Neural-network predictions for materials that may not exist (not first-principles results):

1. Ba0.5Pb0.5ZrO3/La0.5Bi0.5Lu0.5Y0.5O3 on YInO3(001): an ML model of a dielectric-dependent hybrid+SOC (remark: this method failed a lab check) electron barrier from the first layer into the second layer 0.2 eV
2. BaSn0.5Ge0.5O3/BaTiO3 on BiIn0.75Lu0.25O3(001): an ML model of a dielectric-dependent hybrid+SOC (remark: this method failed a lab check) electron barrier from the first layer into the second layer 1.5 eV
3. interface of β-Al1.5In0.25Ga0.25O3 with β-AlGaO3, pseudomorphic on β-Al0.5In0.25Ga1.25O3(010): an ML model of a dielectric-dependent hybrid+SOC (remark: this method failed a lab check) electron barrier from the first layer into the second layer 0.1 eV
4. interface of KNbO3 with PbTiO3, pseudomorphic on PbSnO3(001): an ML model of a dielectric-dependent hybrid+SOC (remark: this method failed a lab check) electron barrier from the first layer into the second layer 0.3 eV
5. interface of β-(AlxGa1−x)2O3 (x = 0.25) with β-Al0.5In0.25Ga1.25O3, pseudomorphic on β-AlGaO3(−201): an ML model of a dielectric-dependent hybrid+SOC (remark: this method failed a lab check) electron barrier from the first layer into the second layer -0.1 eV
6. interface of β-Al1.25In0.5Ga0.25O3 with β-Al1.25In0.25Ga0.5O3, pseudomorphic on β-Al0.25Ga1.75O3(001): an ML model of a dielectric-dependent hybrid+SOC (remark: this method failed a lab check) electron barrier from the first layer into the second layer 0.2 eV
7. interface of YAlxSc1−xO3 (x = 0.75) with LaAlxGa1−xO3 (x = 0.75), pseudomorphic on YGa0.75Sc0.25O3(001): an ML model of a dielectric-dependent hybrid+SOC (remark: this method failed a lab check) electron barrier from the first layer into the second layer -1.1 eV
8. interface of PbZrxHf1−xO3 (x = 0.25) with CaHfO3, pseudomorphic on PbSnO3(001): an ML model of a dielectric-dependent hybrid+SOC (remark: this method failed a lab check) electron barrier from the first layer into the second layer 2.1 eV
9. interface of BaxSr1−xTiO3 (x = 0.5) with KTaO3, pseudomorphic on SrTiO3(001): an ML model of a dielectric-dependent hybrid+SOC (remark: this method failed a lab check) electron barrier from the first layer into the second layer 0.0 eV
10. β-Al0.5Ga1.5O3/β-Al1.5In0.5O3 on β-AlGaO3(010): an ML model of a dielectric-dependent hybrid+SOC (remark: this method failed a lab check) electron barrier from the first layer into the second layer 0.2 eV
11. interface of β-(AlxGa1−x)2O3 (x = 0.125) with β-Al1.25In0.25Y0.5O3, pseudomorphic on β-Al0.75Ga1.25O3(−201): an ML model of a dielectric-dependent hybrid+SOC (remark: this method failed a lab check) electron barrier from the first layer into the second layer 1.2 eV
12. interface of La0.5Y0.5Ga0.5Sc0.5O3 with BaxPb1−xZrO3 (x = 0.5), pseudomorphic on Pb0.5Sr0.5Zr0.75Sn0.25O3(001): an ML model of a dielectric-dependent hybrid+SOC (remark: this method failed a lab check) electron barrier from the first layer into the second layer -1.4 eV
13. NaSbO3/YScO3 on SrTiO3(001): an ML model of a dielectric-dependent hybrid+SOC (remark: this method failed a lab check) electron barrier from the first layer into the second layer 3.9 eV
14. interface of β-Al1.5In0.25Ga0.25O3 with β-Al0.25In0.25Ga1.5O3, pseudomorphic on β-Ga2O3(010): an ML model of a dielectric-dependent hybrid+SOC (remark: this method failed a lab check) electron barrier from the first layer into the second layer -1.0 eV
15. Ca0.5Pb0.5GeO3/Sr0.5Pb0.5TiO3 on LSAT(001): an ML model of a dielectric-dependent hybrid+SOC (remark: this method failed a lab check) electron barrier from the first layer into the second layer 1.0 eV
16. interface of LaGaxSc1−xO3 (x = 0.25) with BiScO3, pseudomorphic on CaZrO3(001): an ML model of a dielectric-dependent hybrid+SOC (remark: this method failed a lab check) electron barrier from the first layer into the second layer -2.0 eV